Estimates, from a fitted model

# ML-estimated average volume per atom [Å³]; ML-estimated formation enthalpy [eV/atom]
Fe3Bi2Cl4O4 | 18.45 -1.36
TmGaO3 | 11.73 -3.15
Ag0.98Pt0.02 | 16.97 0.00
Ca2BiInO6 | 13.15 -2.24
RbH4C4S3BrN2 | 16.51 -0.18
Bi3In9P2 | 26.6 -0.08
Al0.4Tl3.6PbTe3 | 32.1 -0.33
CsVCdO4 | 17.85 -2.17
PtCO4 | 12.01 -0.93
Sr2Al0.1Fe0.9ClO3 | 15.80 -2.73
Li6Ba2C4SO16 | 11.37 -2.26
Ho5Co21B4 | 12.64 -0.31
AgGeBiS4 | 22.9 -0.35
FeSCF11 | 13.91 -1.97
ZrNb3H4N2O4 | 9.80 -1.69
I4H4F2PN | 22.2 -0.76
AgOAs4H4 [P-1] | 16.16 -0.12
Sc2Al5CrC2 | 14.30 -0.47
Bi23.74Y1.5MnO13.26 | 22.4 -0.82
Gd2CoCuO5 | 12.22 -2.58
KCePSe4 | 29.0 -1.30
PdCoAs | 13.49 -0.35
AgVSe3F6 | 16.57 -1.73
ErZnB5O10 | 8.93 -2.84